A fitted model's guesses for known or invented materials (not calculations)

ML-r2SCAN run on rhombohedral TiPd6In8 (R-3) finished: rms Fermi velocity ⟨v_F²⟩^(1/2) = 5.8 ×10⁵ m/s
ML-r²SCAN+rVV10 run on CoIrGe6 (C2/m) finished: rms Fermi velocity ⟨v_F²⟩^(1/2) = 4.4 ×10⁵ m/s
ML-r2SCAN run on cubic CaSr3Ru (Pm-3m) finished: rms Fermi velocity ⟨v_F²⟩^(1/2) = 4.3 ×10⁵ m/s
ML-r2SCAN run on orthorhombic Ta6Mn5Ga (Immm) finished: rms Fermi velocity ⟨v_F²⟩^(1/2) = 4.0 ×10⁵ m/s